Estimated by a model fitted to DFT

- Ca(111) on Ni$_{2}$Si(101): surrogate r2SCAN+rVV10 (remark: this method has passed no lab check, and failed one on pairs that react) interface separation energy 2.55 J/m^2
- MoP(10$\bar{1}$0) covered by HoTe(100): surrogate r2SCAN+rVV10 work of separation per unit area 1.67 J/m^2
- P6/mmm BaAg5(0001) on P63/mmc Pr(0001): surrogate r2SCAN+rVV10 work of separation per unit area 1.95 J/m^2
- CdTe(110) covered by cubic PbTiO$_{3}$(100): surrogate r2SCAN+rVV10 work of separation per unit area 0.38 J/m^2
- Nb(110) on IrSi(011): surrogate r2SCAN+rVV10 (remark: this method has passed no lab check, and failed one on pairs that react) interface separation energy 4.2 J/m^2
- WN(0001) covered by Co$_{2}$MnSn(100): surrogate r2SCAN+rVV10 work of separation per unit area 5.69 J/m^2
- BaCu$_{2}$O$_{2}$(001) covered by BaSrTi$_{2}$O$_{6}$(110) [perovskite (100)]: surrogate r2SCAN+rVV10 work of separation per unit area 2.57 J/m^2
- Fm-3m Cu(100) on Pm-3m YZn(111): surrogate r2SCAN+rVV10 work of separation per unit area 2.88 J/m^2
- F-43m NbFeSb(100) on I4/mmm Ba2SnO4(001): surrogate r2SCAN+rVV10 work of separation per unit area 1.42 J/m^2
- K$_{2}$S(111) covered by NbSe$_{2}$(0001): surrogate r2SCAN+rVV10 (remark: this method failed a lab check: work of separation) work of separation per unit area 0.34 J/m^2
- BeTe(110) covered by hexagonal CdS(11$\bar{2}$0): surrogate r2SCAN+rVV10 work of separation per unit area 0.39 J/m^2
- c-BN(100) covered by Ta$_{2}$GaC(0001): surrogate r2SCAN+rVV10 (remark: this method failed a lab check: work of separation) work of separation per unit area 4.42 J/m^2
- PdHg(110) covered by hexagonal Co(10$\bar{1}$0): surrogate r2SCAN+rVV10 work of separation per unit area 2.59 J/m^2
- GaAs(111)A covered by Bi(0001): surrogate r2SCAN+rVV10 (remark: this method failed a lab check: work of separation) work of separation per unit area 0.67 J/m^2
- CoSi(100) covered by Mo(110): surrogate r2SCAN+rVV10 work of separation per unit area 4.39 J/m^2
- P-3m1 Ag2F(10-10) on I4/mmm Ca4As2O(001): surrogate r2SCAN+rVV10 (remark: this method failed a lab check: work of separation) work of separation per unit area 1.91 J/m^2